Rough figures, taken from calculations and perturbed at random

[approximate HSE06] α-Al2O3 [R-3c], N on O's site next to interstitial Cu: (2+/+) double donor level above the valence band = 1.62 eV
[approximate HSE06] CuAu-I ordered InGaAs2 [#115], nearest-neighbor V_In–Zn_Ga pair, an ordered alloy (remark: Zn_Ga–v_In(0) can rearrange into a lower defect; the host may rearrange around Zn_Ga–v_In(0); the host may rearrange around Zn_Ga–v_In(-2); at or just beyond a band edge in HSE06): (0/2−) transition level above the valence band = 0.16 eV
[approximate HSE06] wurtzite BeO [#186], nearest-neighbor H_i–Li_Be pair: (+/0) donor level above the valence band = 0.11 eV
[approximate HSE06] monoclinic HfZrO4 [#7], nearest-neighbor La_Zr–C_O pair, an ordered alloy: (−/3−) transition level above the valence band = 3.95 eV
[approximate HSE06] rutile SnO2 [#136], nearest-neighbor V_O–Ta_Sn pair: (3+/+) transition level above the valence band = 1.81 eV
[approximate HSE06] monoclinic HfO2 [P21/c], Sr on Hf's site next to W on Hf's site: (2−/3−) triple acceptor level above the valence band = 5.66 eV
[approximate HSE06] beta-Ga2O3 [C2/m], Li on Ga's site next to Zr on Ga's site: (0/−) acceptor level above the valence band = 0.85 eV
[approximate HSE06] diamond cubic Si [Fd-3m], vacancy of Si next to interstitial O: (0/−) acceptor level above the valence band = 0.43 eV